| formula | space group | theory | result |
|---|---|---|---|
| CaVMnP2 | I-4m2, No. 119 | ML-DFT-r2SCAN | bulk-to-shear modulus ratio 1.96 |
| Tl2SnSe3 | P-1 | ML-r2SCAN+rVV10 shifted to the HSE06 gap | index of refraction n for 589 nm light 3.64 |